Machine-learning estimates:

formula  space group  case  theory  remark  result
MgNpO4  Cmmm  interstitial H  an ML model of the study of a defect (r²SCAN, against HSE06's band edges)  further charges may be stable  defect formation energy E_f (E_F at midgap, most favorable chemical potentials) 0.07 eV
orthorhombic Mg4(CN2)N2  Pnma, orthorhombic  nitrogen vacancy defect (VN)  an ML model of the study of a defect (r²SCAN, against HSE06's band edges)  further charges may be stable  defect formation energy E_f (E_F at midgap, most favorable chemical potentials) 0.71 eV
monoclinic KCoRhSe3  P21/m, monoclinic  substitutional fluorine on the selenium site (FSe), in the growth regime where the defect forms most readily  ML-r²SCAN+rVV10 with HSE06 band edges  further charges may be stable  defect formation energy E^f for a mid-gap Fermi level 1.76 eV
spinel ZnCo2S4  -  substitutional iron on the cobalt site (FeCo), in the growth regime where the defect forms most readily  ML-r²SCAN with HSE06 band edges  further charges may be stable  defect formation energy E^f for a mid-gap Fermi level 0.51 eV
tetragonal Ag3PS4 (silver thiophosphate)  I-42m, tetragonal  silver vacancy defect (VAg), in the growth regime where the defect forms most readily  ML-r²SCAN with HSE06 band edges  further charges may be stable  defect formation energy E^f for a mid-gap Fermi level -0.28 eV
monoclinic BaSrMg3F10  P21/c, monoclinic  substitutional thulium on the barium site (TmBa), in the growth regime where the defect forms most readily  ML-r²SCAN with HSE06 band edges  further charges may be stable  defect formation energy E^f for a mid-gap Fermi level -1.52 eV
Li6Al2Bi3As  P-1  Li vacancy, in the growth that favours it most  ML-r²SCAN+rVV10 with HSE06 band edges  further charges may be stable  defect formation energy E^f for a mid-gap Fermi level 0.16 eV
orthorhombic TaInO4  Pna21, orthorhombic  indium vacancy defect (VIn), in the growth regime where the defect forms most readily  ML-r²SCAN with HSE06 band edges  further charges may be stable  defect formation energy E^f for a mid-gap Fermi level 2.51 eV
orthorhombic SrHfS3 (strontium hafnium sulfide)  Pnma, orthorhombic  substitutional terbium on the strontium site (TbSr), in the growth regime where the defect forms most readily  ML-r²SCAN with HSE06 band edges  further charges may be stable  defect formation energy E^f for a mid-gap Fermi level -0.62 eV
trigonal Hf3Zr3N8  P-31m, trigonal  interstitial sodium atom (Na_i)  an ML model of the study of a defect (r²SCAN, against HSE06's band edges)  further charges may be stable  defect formation energy E_f (E_F at midgap, most favorable chemical potentials) 2.02 eV
high-temperature barium metasilicate  -  substitutional aluminum on the silicon site (AlSi)  an ML model of the study of a defect (r²SCAN, against HSE06's band edges)  further charges may be stable  defect formation energy E_f (E_F at midgap, most favorable chemical potentials) 0.42 eV
stannite CuZn2GaS4  -  zinc vacancy defect (VZn), in the growth regime where the defect forms most readily  ML-r²SCAN with HSE06 band edges  further charges may be stable  defect formation energy E^f for a mid-gap Fermi level 0.42 eV
cubic SrS (strontium sulfide)  Fm-3m, cubic  sulfur vacancy defect (VS), in the growth regime where the defect forms most readily  ML-r²SCAN+rVV10 with HSE06 band edges  further charges may be stable  defect formation energy E^f for a mid-gap Fermi level -0.75 eV
Ba3MgPtO6  R-3c  Mg on Pt's site, in the growth that favours it most  ML-r²SCAN with HSE06 band edges  further charges may be stable  defect formation energy E^f for a mid-gap Fermi level -0.43 eV
orthorhombic ZnGe2I6  Fdd2, orthorhombic  substitutional tellurium on the iodine site (TeI)  an ML model of the study of a defect (r²SCAN+rVV10, against HSE06's band edges, with one trapped carrier's self-interaction removed)  further charges may be stable  defect formation energy E_f (E_F at midgap, most favorable chemical potentials) 0.23 eV
orthorhombic Ra2In2O5  Ima2, orthorhombic  substitutional magnesium on the indium site (MgIn)  an ML model of the study of a defect (r²SCAN, against HSE06's band edges)  further charges may be stable  defect formation energy E_f (E_F at midgap, most favorable chemical potentials) 0.52 eV
orthorhombic Rb5NdO4  Pbca, orthorhombic  oxygen self-interstitial (O_i), in the growth regime where the defect forms most readily  ML-r²SCAN with HSE06 band edges  further charges may be stable  defect formation energy E^f for a mid-gap Fermi level 0.62 eV
cubic MgSc2Se4 (magnesium scandium selenide)  Fd-3m, cubic  substitutional platinum on the selenium site (PtSe), in the growth regime where the defect forms most readily  ML-r²SCAN with HSE06 band edges  further charges may be stable  defect formation energy E^f for a mid-gap Fermi level 2.30 eV
rhombohedral BaSiF6 (barium hexafluorosilicate)  R-3m, rhombohedral  substitutional phosphorus on the silicon site (PSi), in the growth regime where the defect forms most readily  ML-r²SCAN with HSE06 band edges  further charges may be stable  defect formation energy E^f for a mid-gap Fermi level 0.45 eV
orthorhombic NaCuZrS3  Pnma, orthorhombic  zirconium on the copper site (ZrCu), in the growth regime where the defect forms most readily  ML-r²SCAN with HSE06 band edges  further charges may be stable  defect formation energy E^f for a mid-gap Fermi level 1.77 eV
CaGa2O4  Pna21  Ni on Ga's site, in the growth that favours it most  ML-r²SCAN with HSE06 band edges  further charges may be stable  defect formation energy E^f for a mid-gap Fermi level 1.15 eV
cubic LiCaBi  F-43m, cubic  bismuth self-interstitial (Bi_i)  an ML model of the study of a defect (r²SCAN, against HSE06's band edges)  further charges may be stable  defect formation energy E_f (E_F at midgap, most favorable chemical potentials) 2.34 eV
BaMg5As4  P-3m1  Cr on Mg's site, in the growth that favours it most  ML-r²SCAN with HSE06 band edges  further charges may be stable  defect formation energy E^f for a mid-gap Fermi level 0.78 eV
monoclinic CaZnSi2O6  C2/c, monoclinic  substitutional sodium on the calcium site (NaCa), in the growth regime where the defect forms most readily  ML-r²SCAN with HSE06 band edges  further charges may be stable  defect formation energy E^f for a mid-gap Fermi level -0.40 eV
PbO  Pbcm  C on Pb's site, in the growth that favours it most  ML-r²SCAN+rVV10 with HSE06 band edges  further charges may be stable  defect formation energy E^f for a mid-gap Fermi level 2.62 eV
monoclinic AgMg2TlSe4  Cm, monoclinic  silver vacancy defect (VAg), in the growth regime where the defect forms most readily  ML-r²SCAN+rVV10 with HSE06 band edges  further charges may be stable  defect formation energy E^f for a mid-gap Fermi level 0.57 eV
monoclinic Ag2HfO3  Cm, monoclinic  substitutional titanium on the hafnium site (TiHf)  an ML model of the study of a defect (r²SCAN+rVV10, against HSE06's band edges)  further charges may be stable  defect formation energy E_f (E_F at midgap, most favorable chemical potentials) 0.44 eV
rhombohedral MgZnSeS  R3m, rhombohedral  substitutional nitrogen on the selenium site (NSe), in the growth regime where the defect forms most readily  ML-r²SCAN with HSE06 band edges  further charges may be stable  defect formation energy E^f for a mid-gap Fermi level 1.60 eV
cubic Cs6CdCl8  Fm-3m, cubic  substitutional indium on the cadmium site (InCd), in the growth regime where the defect forms most readily  ML-r²SCAN with HSE06 band edges  further charges may be stable  defect formation energy E^f for a mid-gap Fermi level -0.20 eV
monoclinic Ga3AlN4  Pm, monoclinic  substitutional cobalt on the gallium site (CoGa), in the growth regime where the defect forms most readily  ML-r²SCAN with HSE06 band edges  further charges may be stable  defect formation energy E^f for a mid-gap Fermi level 2.50 eV
MgAs4S8  F-43m  As on Mg's site, in the growth that favours it most  ML-r²SCAN+rVV10 with HSE06 band edges  further charges may be stable  defect formation energy E^f for a mid-gap Fermi level 0.19 eV
xenotime erbium phosphate  -  substitutional fluorine on the oxygen site (FO), in the growth regime where the defect forms most readily  ML-r²SCAN with HSE06 band edges  further charges may be stable  defect formation energy E^f for a mid-gap Fermi level 1.52 eV